# Neural-network predictions for known or invented materials

ML-r2SCAN+rVV10 predicts that the (310) surface plane of BaS2F10 in #15 has a VBM depth below vacuum of 7.9 eV.
ML-r2SCAN gives the (310) surface plane of Pb2TiTcO6 in #12 a VBM depth below vacuum of 4.5 eV.
ML-r2SCAN gives the (11-20) surface plane of Cd4TeS3 in #160 a VBM depth below vacuum of 5.6 eV.
ML-r2SCAN+rVV10 predicts that the (001) surface of PdTeO3 in P21/m has a VBM depth below vacuum of 4.8 eV.